# Machine-learning estimates for possibly hypothetical materials (not calculations)

crystal, symmetry, case, functional, remark, result
BaSi6 on top of Si(111), -, -, ML-r²SCAN, -, γ_int 0.14 J m-2
amorphous Ti0.5Ta0.5O1.93N0.21 on Si, -, -, ML-r2SCAN with hybrid band edges, a learned potential made the glass; this method failed a lab check, electron tunneling barrier 0.19 eV
FeAl(GaO3)2, R-3, -, ML-r2SCAN+U, -, effective mass (holes) 3.5 m0
vanadium germanide (V15Ge4), P4/n, -, ML-r²SCAN, -, intrinsic resistivity at 300 K 185 uOhm cm
Sr3AsSi3, Imm2, -, ML-PBEsol, -, bulk modulus B 50.0 GPa
Pnma SrNbO3(010) on P-4m2 Si3Ge(210) [diamond structure (310)], -, -, ML-r2SCAN+rVV10, this method failed a lab check, work of interfacial separation 1.91 J m-2
intermetallic YAg4Au, F-43m, -, ML-r²SCAN, -, bare plasma frequency ωpl 3.89 eV
Y2Hf4Ir3Pd3N3, P4/mmm, -, ML-r²SCAN, -, bare plasma frequency ωpl 3.65 eV
CaSi4O9, P-6c2, "Ca diffusing interstitially, ion charge: 2, path: the easiest", ML-HSE06 on a learned potential's paths, -, migration barrier 2.69 eV
glassy Si75C12Al13 (ρ = 2.412 g/cm³), -, -, ML-r2SCAN+rVV10, a learned potential made the glass, Young's modulus E 133 GPa
potassium platinum bismuth sulfide (KPtBiS4), P42/mnm, -, ML-HSE06, -, ε∞ 7.05
intermetallic Ir5Al4, I-42d, (211)-oriented surface, ML-r²SCAN, -, workfunction 4.83 eV